BiInTe in Pnma, orthorhombic | ML-r2SCAN and r2SCAN+rVV10 | low-frequency dielectric constant 19.2
Ac3CdSbSe2Cl10 in P4/mnc | ML-DFT-HSE06 | predicted electronic band gap 2.62 eV
HfNi4P4 in P4/mmm, tetragonal | ML-DFT-r2SCAN | heat of formation -0.61 eV/atom
ZnAl31As31Po in Cm, monoclinic | ML-DFT-r2SCAN | heat of formation -0.58 eV/atom